Estimates, from a fitted model

For each compound: ML-estimated band gap [eV]; ML-estimated highest phonon frequency [cm⁻¹]; ML-estimated static dielectric constant
La2Se4Zn, 1.99, 235, 17.6
Cu1.98Li0.01Zn1.03Sn0.99Se4, 1.02, 256, 12.3
Cd3O13Se3Si2, 4.79, 941, 9.0
MgSb2MoO7, 3.40, 927, 14.1
GeKSe4Y, 2.24, 299, 11.2
HO2Sb (Pmn2_1), 3.52, 1989, 13.1
As0.97P0.03O2, 4.44, 1007, 10.1
Pb0.05Cd0.95I2, 3.26, 142, 10.1